ML estimates for known or invented materials

We ran ML-r2SCAN+rVV10 on the interface between Ni(001) and MoSi2(001) (remark: this method failed a lab check) and found that its W_sep is 4.74 J/m².
We ran ML-r2SCAN+rVV10 with HSE06 band edges on I41md TaAs(001) on P-3m1 Ba3MgNb2O9(01-11) (remark: this method failed a lab check) and found that its electron barrier height is 0.40 eV.
We ran ML-r2SCAN+rVV10 on Ge and Pb on each other's sites in PbGeS2 (space group Pmc21) (charge: 0) and found that its defect formation energy E_form of a closely spaced antisite pair is 0.38 eV.
We ran ML-r2SCAN+rVV10 on a neutral vacant Se site in tetragonal Zn2Mg7As2Se6 (space group P-4m2, tetragonal) (selenium chemical potential at its upper limit) and found that its formation energy E_f is 4.62 eV.